Values estimated by a neural network for known or invented materials:

We ran ML-r²SCAN+rVV10 on Co5Te8(11-2) (space group C2/m) and found that its vacuum work function is 4.87 eV.
We ran ML-r2SCAN on A15 Cr3Si(111) and found that its vacuum work function is 4.13 eV.